Estimated by a model fitted to DFT

4H-SiC (P63mc), Si on C's site next to interstitial Cl by surrogate hybrid DFT (HSE06) => complex binding energy for (Si_C–Cl_i)[2+] from Si_C[+] + Cl_i[+] (positive if bound) 0.7 eV
alpha-Al2O3, (V_Al + V_Al) complex by surrogate hybrid DFT (HSE06) => complex binding energy for (V_Al–V_Al)[6-] from V_Al[3-] + V_Al[3-] (positive if bound) -2.18 eV
Si-I, (Au_Si + N_i) complex by ML-predicted hybrid DFT (HSE06) => complex binding energy for (Au_Si–N_i)[+] from Au_Si[0] + N_i[+] (positive if bound) 1.1 eV
2H-WSe2, (Ga_W + Ga_W) complex by ML-estimated hybrid DFT (HSE06) => complex binding energy for neutral defects (positive if bound) 0.77 eV
Si2N2O (Cmc21), (Ca_Si + Ca_Si) complex by estimated hybrid DFT (HSE06) => complex binding energy for (Ca_Si–Ca_Si)[+] from Ca_Si[0] + Ca_Si[+] (positive if bound) 2.03 eV
cubic diamond (C), (B_C + Si_C) complex by estimated hybrid DFT (HSE06) => complex binding energy for EF at the VBM (positive if bound) 0.58 eV
monoclinic ZrO2 (P21/c), Na on Zr's site next to Ta on Zr's site by ML-estimated hybrid DFT (HSE06) => complex binding energy for (Na_Zr–Ta_Zr)[2-] from Na_Zr[3-] + Ta_Zr[+] (positive if bound) 0.75 eV
hexagonal BN, (Be_i + F_i) complex by ML-predicted hybrid DFT (HSE06) => complex binding energy for (Be_i–F_i)[+] from Be_i[2+] + F_i[-] (positive if bound) 3.34 eV
AlAs (F-43m), Bi migration by the interstitial mechanism, zinc-blende, charge +1 by ML-predicted DFT (r2SCAN) => migration barrier 1.09 eV
cuprite Cu2O (Pn-3m), zirconium interstitial migration, q = +2 by estimated DFT (r2SCAN) => migration barrier 0.98 eV
zinc-blende ZnSe (F-43m), (Cl_Se + Ta_Zn) complex by ML-estimated hybrid DFT (HSE06) => complex binding energy for neutral defects (positive if bound) 0.92 eV
β-Ga2O3 (C2/m), iron interstitial migration, q = +1 by ML-hybrid DFT (HSE06) => migration barrier 0.13 eV
InGaZnO4 (P2/m), (Sb_In + Sr_Zn) complex, an ordered alloy by ML-estimated hybrid DFT (HSE06) => complex binding energy for EF at the VBM (positive if bound) -0.14 eV
ZB InP, (Sc_In + W_In) complex by ML-predicted hybrid DFT (HSE06) => complex binding energy for neutral defects (positive if bound) 0.05 eV
monoclinic HfO2 (P21/c), (Cd_Hf + F_i) complex by estimated hybrid DFT (HSE06) (remark: shallow levels aren't counted) => (-/0) charge transition level above the VBM 0.88 eV
CuAu-I ordered InGaAs2 (P-4m2), Lu on Ga's site next to Zn on Ga's site, an ordered alloy by ML-estimated hybrid DFT (HSE06) => complex binding energy for (Lu_Ga–Zn_Ga)[-] from Lu_Ga[0] + Zn_Ga[-] (positive if bound) 0 eV